# Values estimated by a neural network for materials that may not exist (not first-principles results)

## SiTe₂(011̄1)/MoP(101̄0)
ML-r²SCAN+rVV10 results
shortest distance across: 2.31 Å

## NiAl(110)/MgCu₂(100)
ML-r²SCAN+rVV10 results
contact potential: 0.63 eV

## orthorhombic Y₂Sc₂S₃N₂ [Pnnm]
ML-r²SCAN results
elastic constant (C11): 170 GPa

## antiperovskite Fe₃PtN
ML-r²SCAN results
vibrational free energy (600 K): -119 meV/atom

## tetragonal Tc₂Ni [I4/mcm], neutral vacant nickel site, Ni-rich conditions
ML-r²SCAN results
change of net moment: -0.01 μB

## monoclinic Y₄Ti₅Bi₂S₁₀ [Cm]
ML-r²SCAN results
states at Fermi level: 0.342 per eV per atom

## orthorhombic Ni₅PtAl₆ [Cmmm]
ML-r²SCAN results
plasmonic quality −ε1/ε2 at 633 nm: 0.03

## triclinic C₈H₆IS [P1̄]
ML-HSE06 results
estimated band gap with spin-orbit coupling: 3.13 eV

## monoclinic ordered Cs₀.₅Rb₁.₅MgSi [Cm]
ML-r²SCAN with spin–orbit coupling results
valence spin splitting: 0.22 meV

## monoclinic Sc₂VO(PO₄)₂ [C2/c]
ML-r²SCAN+U and HSE06 results
strongest infrared line's intensity: 2119 km/mol

## trigonal PdNa₂Te₆ [P3̄1m]
ML-r²SCAN+rVV10 results
volume: 29.3 Å³ per atom

## (100) orthorhombic titania surface [Pnnm], from the bulk band edges
ML-r²SCAN results
electron affinity: 5.32 eV